Estimates for ideal, clean interfaces

P6/mmm MgB2(0001) on Fd-3m Ge(100) by surrogate r2SCAN+rVV10 (remark: this method failed a lab check: work of separation) → W_sep 2.43 J/m²
P213 ZrOS(110) on F-43m BeS(110) by surrogate r2SCAN+rVV10 → W_sep 0.88 J/m²
ZnSb(100) on Si(110) by surrogate r2SCAN+rVV10 → W_sep 1.45 J/m²
Ta5N6(0001) on Na2O(111) by surrogate r2SCAN+rVV10 (remark: this method failed a lab check: work of separation) → W_sep 1.11 J/m²
Au(110) on V6Si5(010) by surrogate r2SCAN+rVV10 → W_sep 3.47 J/m²
Ir2P(100) on RhTe(10-11) by surrogate r2SCAN+rVV10 → W_sep 3.24 J/m²
Pnma PdGe(101) on P4/nbm BaAl2Te4(100) by surrogate r2SCAN+rVV10 (remark: this method failed a lab check: work of separation) → W_sep 0.71 J/m²
LaMg3(100) on IrSi(011) by surrogate r2SCAN+rVV10 → W_sep 2.96 J/m²
YB4(001) on Nb(100) by surrogate r2SCAN+rVV10 → W_sep 5.03 J/m²
YB4(110) on Ru5Si3(010) by surrogate r2SCAN+rVV10 → W_sep 4.07 J/m²
ZrRh3(100) on SnF4(001) by surrogate r2SCAN+rVV10 (remark: this method failed a lab check: work of separation) → W_sep 1.46 J/m²
Fm-3m TiN(100) on Pmn21 Cu3AsS4(010) by surrogate r2SCAN+rVV10 (remark: this method failed a lab check: work of separation) → W_sep 1.13 J/m²
NbGa3(101) on NbGe2(10-10) by surrogate r2SCAN+rVV10 → W_sep 2.94 J/m²
Ag(111)/rock salt-structured VC(110) interface by surrogate r2SCAN+rVV10 (remark: this method has passed no lab check, and failed one on pairs that react) → W_sep 2.49 J/m²
TiAl(001) on BaHCl(001) by surrogate r2SCAN+rVV10 (remark: this method failed a lab check: work of separation) → W_sep 0.71 J/m²
Pt2Te3(0001) on W2C(101) by surrogate r2SCAN+rVV10 → W_sep 2.13 J/m²
Bi2S3(100) on MgGeP2(110) by surrogate r2SCAN+rVV10 → W_sep 0.61 J/m²
CuPd(110)/B-terminated aluminium diboride-structured MgB2(10−14) interface by surrogate r2SCAN+rVV10 (remark: this method has passed no lab check, and failed one on pairs that react) → W_sep 2.94 J/m²
Mg(0001)/MoSi-terminated A15-structured Mo3Si(001) interface by surrogate r2SCAN+rVV10 (remark: this method has passed no lab check, and failed one on pairs that react) → W_sep 2.2 J/m²
Ag(111)/C-terminated antiperovskite-structured Ti3AlC(111) interface by surrogate r2SCAN+rVV10 (remark: this method has passed no lab check, and failed one on pairs that react) → W_sep 2.31 J/m²
La(001)/TiO2-terminated cubic perovskite-structured SrTiO3(001) interface by surrogate r2SCAN+rVV10 (remark: this method failed a lab check: a work of adhesion's change between two substrates) → W_sep 2.6 J/m²
Cu(111) on Zr5Te4(100) by surrogate r2SCAN+rVV10 → W_sep 1.11 J/m²
ThNi2(0001) on Mg3Sb2(10-11) by surrogate r2SCAN+rVV10 (remark: this method failed a lab check: work of separation) → W_sep 2 J/m²
Sr(10-10) on Y3TaO7(110) by surrogate r2SCAN+rVV10 (remark: this method failed a lab check: work of separation) → W_sep 1.01 J/m²
K(110) on GdAlO3(001) by surrogate r2SCAN+rVV10 (remark: this method failed a lab check: work of separation) → W_sep 0.62 J/m²
Pm-3m LiTl(110) on I-42d ZnCN2(110) by surrogate r2SCAN+rVV10 (remark: this method failed a lab check: work of separation) → W_sep 0.93 J/m²
Cmcm HfTe5(010) on R-3m TlBiS2(0001) by surrogate r2SCAN+rVV10 (remark: this method failed a lab check: work of separation) → W_sep 0.31 J/m²
Pm-3m TmMg(100) on P-3m1 Sm2O2S(01-11) by surrogate r2SCAN+rVV10 (remark: this method failed a lab check: work of separation) → W_sep 2.18 J/m²
YGe(001) on MgB2(10-10) by surrogate r2SCAN+rVV10 → W_sep 2.57 J/m²
FeSi(110) on GdGaO3(100) by surrogate r2SCAN+rVV10 → W_sep 1.43 J/m²
Fm-3m ScAs(100) on Pnma GeS(001) by surrogate r2SCAN+rVV10 (remark: this method failed a lab check: work of separation) → W_sep 0.45 J/m²
NaMgF3(010) on TaON(100) by surrogate r2SCAN+rVV10 → W_sep 1.86 J/m²